Estimates, from a fitted model

ML-estimated average atomic volume [Å³]:
EuAl9Pt2: 17.97
MoH10Ag2N2O2F4: 9.90
CaSr<sub>3</sub>Ge<sub>2</sub>O<sub>6</sub>: 16.30
MgZnF6: 11.93
HgC4ON2H4Br2: 14.46
Ir<sub>4</sub>Cu<sub>3</sub>Nb<sub>2</sub>O<sub>14</sub>: 11.00
Hg5Pd6: 17.14
CsCCl4O2: 25.8
TiAsO<sub>4</sub> (space group #63): 11.98
CsAsBe: 27.1
Pt<sub>3</sub>Zr<sub>7</sub>: 20.3
Hg<sub>3</sub>O<sub>2</sub>F<sub>2</sub>: 15.12
Pd<sub>27</sub>Al<sub>3</sub>B<sub>14</sub>: 12.03
Cd<sub>3</sub>Bi<sub>2</sub>S<sub>2</sub>Cl<sub>8</sub>: 25.4
Y4N2O3: 14.91
NaNiBP<sub>1.6</sub>Sb<sub>0.4</sub>O<sub>11</sub> (space group #178): 13.00